Machine-learning estimates for known or invented materials.

With ML-r2SCAN+rVV10, we obtain for the NiTe$_2$/single-layer SnS$_2$ junction a work of adhesion W$_{adh}$ for rigid separation of 0.28 J m⁻².
With ML-r²SCAN, we obtain for cesium potassium zirconium sulfide (CsKZrS$_3$) in C2/c, #15 a hole eff. mass of 1.39 m₀.
With ML-r2SCAN with HSE06's shift, we obtain for non-crystalline (SiO$_2$)$_{0.67}$(B$_2$O$_3$)$_{0.117}$(GeO$_2$)$_{0.212}$ (remark: a learned potential made the glass; this method failed a lab check) an estimated E$_g$ (Tauc) of 6.37 eV.
With ML-RPBE, we obtain for the (110) ErFe2P2 surface in I4/mmm, No. 139 an E$_{ads}$(H) from RPBE of -0.38 eV.
With ML-r²SCAN, we obtain for SrAg2RuF8 in P2/m, No. 10 a shear modulus of 16.4 GPa.
Calculations on the (01-12) KAl$_2$TiO$_7$As surface in R-3, #148 with ML-r2SCAN+U+rVV10 yield an E$_{vac}$ − E$_{VBM}$ of 5.80 eV.
With ML-HSE, we obtain for ScCsB$_4$CO$_6$ in Aea2, #41 an optical dielectric constant of 2.98.
With ML-r2SCAN+rVV10, we obtain for a film of tetragonal PbTiO$_3$(100) on c-BN(110) (remark: this method failed a lab check) a W$_{sep}$ of 1.27 J m⁻².